Machine-learning estimates, not calculations

Im-3m Li(100) on Fm-3m Co(110) | ML-r2SCAN+rVV10 | work of separation 2.41 J/m²
film of PrH2(111) (Fm-3m) on CuInS2(101) (I-42d) | ML-r2SCAN+rVV10 (remark: this method failed a lab check: work of separation) | work of separation 1.42 J/m²